Crystal, Symmetry, Case, Method, Remark, Result
bilayer La2AsBr2, -, -, ML-r2SCAN+rVV10, this method failed a lab check, work of separation 0.203 J/m2
Ag3InPdPt2Sr2, "P21/m, no. 11", (001) facet, ML-DFT-r2SCAN, -, work function Φ 3.61 eV